compound	functional	remark	interface separation energy [J/m^2]
P4/mmm BaNb7O9(001) on P63/mmc LaSeF(0001)	ML-r2SCAN+rVV10	this method failed a lab check	1.07
hexagonal Pt2B(10-10)/hexagonal WS2(0001) stack	ML-r2SCAN+rVV10	this method failed a lab check	0.74
α-GaGeTe(0001)/cubic CdS(110) stack	ML-r2SCAN+rVV10	this method failed a lab check	0.24
Fm-3m SnTe(100) on Pnna BiTaO4(010)	ML-r2SCAN+rVV10	this method failed a lab check	0.48